compound  symmetry  system  method  remark  result
orthorhombic Hf₅CrNi₄  Pmma  -  ML-DFT (r2SCAN)  -  ΔEf with SOC -0.3 eV per atom
triclinic BaSr₃B₁₆O₂₄F₈  P1̄  -  ML-r2SCAN shifted to the HSE06 gap  -  Abbe number 88
Ca3Zr18Sc3Fe2Ni2  P-3m1  -  ML-DFT (r2SCAN)  -  ratio of absorption cross-section to particle volume for a small sphere suspended in water at wavelengths of 700 to 1350 nm 4.9 μm²/μm³
monoclinic MgSn₂Hg₃Se₈  C2  -  ML-r2SCAN+rVV10  -  highest zone-centre LO frequency 302 cm⁻¹
CuPbF6  Fm-3m  -  ML-r2SCAN+U  -  d(log moment)/d(log volume) 0.0
tetragonal Cs₂P₃S  P4mm  -  ML-DFT (r2SCAN)  -  elastic constant C13 10 GPa
rhombohedral Ca₄MgRe₂O₁₂  R3m  -  ML-r2SCAN shifted to the HSE06 gap  -  n (E ∥ c, λ = 589 nm) 2.4
orthorhombic CsCdAlCl₆  Imma  -  ML-r2SCAN + SOC  -  r2SCAN band gap with spin-orbit coupling 4.3 eV
orthorhombic Sc₃FeRh₂Pt₃  Amm2  -  ML-DFT (r2SCAN)  -  ratio of absorption cross-section to particle volume for a small sphere suspended in water at wavelengths of 700 to 1350 nm 4.5 μm²/μm³
orthorhombic SrIn₄Au₂  Cmmm  -  ML-DFT (r2SCAN)  -  average sound velocity 1.4 km/s
monoclinic C₅H₁₂N₂O₃  P2/c  -  ML-DFT (r2SCAN)  -  Fröhlich polaron constant α of conduction electrons 5
tetragonal Hf₂ZrPt₄Ga₄  I4̄2m  -  ML-DFT (r2SCAN)  -  B/G ratio 2.4
orthorhombic Ca₄Mo₃O₁₀  Pbca  neutral vacant molybdenum site (Va_Mo), Mo-rich conditions  ML-DFT (r2SCAN)  -  change in total magnetization 1.4 μ_B
LaF2Cl  Cc  -  ML-r2SCAN+rVV10  -  magnetic moment per atom 0.00 μ_B/atom
tetragonal BaRhZn  P4/nmm  -  ML-r2SCAN+rVV10  -  Debye temp. 166 K
Cd0.9375Mg0.0625Te/GaSb on In0.125Al0.875Sb(001)  -  -  ML-HSE06 + SOC  -  estimated Eg(Cd₀.₉₃₇₅Mg₀.₀₆₂₅Te) 1.3 eV
trigonal La₄Se₃S₃O₂₄  P3̄  -  ML-DFT (r2SCAN)  -  vibrational contribution to the free energy at 100 K 79 meV atom⁻¹
triclinic BaCoCr₂O₈  P1̄  -  ML-r2SCAN+U  -  magnon band width 2.1 meV
monoclinic KAc₃GeTe₃  P2₁/m  -  ML-r2SCAN+rVV10  -  band gap pressure coefficient -63 meV/GPa
triclinic C₁₀H₁₀ClNO₃S  P1̄  -  ML-r2SCAN+rVV10  -  valence band DOS mass 9 m₀
GaAl3N4  Cm  Ga on Al's site, in the growth that favours it most  ML-r2SCAN with HSE06 band edges  further charges may be stable  defect formation energy at the valence band maximum (q = 0) 0.1 eV
ZrC  F-43m  -  ML-PBEsol+U  -  highest e31,f under substrate clamping 0.28 C m⁻²
LaSc2S3  P-3m1  -  ML-DFT (r2SCAN)  -  Poisson ratio (ν) 0.27
orthorhombic Ca₃CrInNiAg₃  Amm2  -  ML-DFT (r2SCAN)  -  ε2^inter(1 eV) 35
Ti4AlCuRe2  P2/m  -  ML-DFT (r2SCAN)  -  DOS(EF) 0.6 per eV per atom
trigonal Sr₂IrSnN  P3̄m1  -  ML-DFT (r2SCAN)  -  crystallographic density Dx 6.7 g/cm3
cubic YNi₃Sn₄O₁₂  Im3̄  at 300 kelvin  ML-r2SCAN+U  -  lattice thermal conductivity (kL) 3.1 W/(m·K)
tetragonal Ba₂PdScAsO₃  P4/nmm  -  ML-DFT (r2SCAN)  -  cohesion energy 5.5 eV per atom
C12H22P4O2  Fdd2  -  ML-r2SCAN+rVV10 shifted to the HSE06 gap  -  index of refraction at 589 nm 1.8
tetragonal FePd₇  P4/mmm  -  ML-DFT (r2SCAN)  -  maximum plasma energy ħω_p 5.7 eV
trirutile ZnSb₂O₆(100) covered by rhombohedral Sb₂Te₃(0001)  -  -  ML-r2SCAN+rVV10  -  interfacial dipole -1.6 eV
monoclinic Ti₆C₅  C2/m  -  ML-r2SCAN+rVV10  -  vl 9.7 km/s